Estimated by a model fitted to DFT

{"formula": "Zr(0001) [P6₃/mmc] grown on LaRu₂(110) [Fd3̄m]", "xc": "ML-estimated r2SCAN+rVV10", "W_sep [J/m^2]": 4.22}
{"formula": "YIr₂(111) [Fd3̄m] grown on LuMg(100) [Pm3̄m]", "xc": "ML-estimated r2SCAN+rVV10", "W_sep [J/m^2]": 3.68}